Estimates for ideal, clean interfaces

4H SiC(0001)B grown on rhombohedral RbSmO2(0001) by surrogate r2SCAN+rVV10 -> interface separation energy 0.7 J m-2